Approximate values: calculated results with some random noise added.

Note on the PaAs (100)/LiAlSi (110) interface (remark: this method failed a lab check: work of separation): work per unit area to separate the interface into two free surfaces with approximate r²SCAN+rVV10 is about 0.9 J/m2.
The approximate r²SCAN number for the rigid work of separation of crystalline Pt3Nb on amorphous HfO2 with 7 O/nm² between them (remark: a learned potential made the glass) is about 3.57 J/m2.
For C incorporated on Ge or Si sites at the boundary between the Ge layer and the underlying Si(001) (1.69·10¹⁴ at./cm²), the segregation energy from bulk Ge expected from approximate HSE06 is -0.4 eV.
Approximate r²SCAN puts the highest solute-jump saddle-point energy E_sp for the Ag–vacancy pair moving on the Ru sublattice in hcp elemental ruthenium (#194) at 1.3 eV.
According to approximate HSE06, the metastable E_CBM - E(0/-1) for C replacing O paired with Cl replacing O in monoclinic zirconium oxide (remark: a level of C_O–Cl_O may be missing) equals about 2.66 eV.
We report the approximate r²SCAN+rVV10 with HSE06 band edges p-type barrier height for the ZrN (100)/single-layer GaSe contact (remark: the sheet didn't stay whole; this method failed a lab check: a barrier's change between two contacts, against spectra) as 2.29 eV.
For S_i migration in bulk 2H-tungsten(IV) selenide (#194, neutral charge state), the migration energy in the (0 0 1) plane expected from approximate HSE06 is about 0.4 eV.
Turning to Sc on Hf's site next to interstitial H in monoclinic HfO2 (P21/c), the approximate HSE06 E(0/-2) - E_VBM amounts to 4.2 eV.
The entry for the Nb3Au (110)/rhombohedral LaAlO3 (11-20) interface (remark: this method failed a lab check: work of separation) records the approximate r²SCAN+rVV10 work per unit area to separate the interface into two free surfaces as about 2.35 J/m2.
We consider Ru (10-11) GB with C_i (site 3) + S_Ru (tight site), for which the approximate r²SCAN average segregation energy per defect is about -0.72 eV.
For the migration energy in the (0 0 1) plane for N_i migration in hexagonal lanthanum(III) oxide (#164, 3+ charge state), the approximate HSE06 value is 0.4 eV.
Evaluating the E(+1/0) - E_VBM for a C vacancy paired with an interstitial H atom in 4H-carborundum (#186) with approximate HSE06 gives 1.99 eV.
Evaluating the conduction band offset of the top layer with respect to the bottom layer for a W0.25Mo0.75Se2/BiITe heterobilayer with approximate r²SCAN+rVV10 with HSE06 band edges gives 0.96 eV.
For a system consisting of Mg replacing Zn paired with Si replacing Ga in monoclinic InGaZnO4 (indium gallium zinc oxide) (#10, modeled as an ordered alloy), the approximate HSE06 binding energy of the complex (neutral pair from neutral constituents, > 0 is attractive) is about -0.11 eV.
In approximate dielectric-dependent hybrid+SOC, the conduction band offset of the second layer with respect to the first layer associated with a β-Al0.25In0.25Ga1.5O3/β-Al0.75In0.5Ga0.75O3 heterostructure grown on β-Ga2O3(−201) is about 0.11 eV.
Density functional theory with approximate r²SCAN puts the E_m (3D) for the Cu–vacancy pair moving on the Rh sublattice in fcc metallic rhodium (#225) at about 1.23 eV.
Here the segregation energy from bulk Si for the Ge/Si(111) heterojunction with Cl incorporated interstitially at the interface (1.95·10¹⁴ at./cm²) (remark: another sort of site lies lower) is given by approximate HSE06 as -0.26 eV.
Next is Ca migration by the interstitial mechanism in GeO2 (P42/mnm, rutile, charge +2), where approximate r²SCAN puts the migration barrier along [0 0 1] at about 0.2 eV.
